Surrogate-model predictions

Calculations on a pair made of Lu incorporated on the Si sublattice and Mn incorporated on the Si sublattice in sinoite (Si2N2O) with ML-HSE06 yield a pairing energy for neutral pair from neutral constituents (positive if bound) of 1.1 eV.
With ML-predicted r2SCAN, we obtain for Sb interstitial migration in corundum Al2O3 (+3 charge state) a migration barrier of 3.03 eV.
With estimated HSE06, we obtain for Se on Ge's site next to interstitial C in diamond-cubic Ge (Fd-3m) a pairing energy for neutral pair from neutral constituents (positive if bound) of 1.53 eV.
Calculations on Cr interstitial migration in zincblende BAs (+2 charge state) with estimated r2SCAN yield a migration barrier of 2.12 eV.
With surrogate HSE06, we obtain for Sn interstitial migration in orthorhombic YF3 (neutral) a migration barrier of 0.76 eV.
Calculations on Be on Ga's site next to Na on Ga's site in zinc-blende GaAs (F-43m) with ML-predicted HSE06 (remark: shallow levels aren't counted) yield a transition level ε(-1/-2) measured from the VBM of 0.4 eV.
With estimated HSE06, we obtain for a pair made of a Be interstitial and a N interstitial in wurtzite GaN a pairing energy for Be_i^•• + N_i^• → (Be_i-N_i)^••• (positive if bound) of -0.85 eV.
Calculations on a pair made of B incorporated on the Hf sublattice and Sr incorporated on the Hf sublattice in monoclinic HfO2 (#14) with ML-HSE06 (remark: shallow levels aren't counted) yield a transition level ε(0/-1) measured from the VBM of 0.85 eV.